ML-hybrid DFT (HSE06) gives orthorhombic MnO2(010) [Cmmm, orthorhombic] (from the bulk band edges) an ionization potential of 8.6 eV.

ML-hybrid DFT (HSE06) predicts that monoclinic Na2CuTiO4(111) [C2/c, monoclinic] (from the bulk band edges) has an ionization potential of 5.3 eV.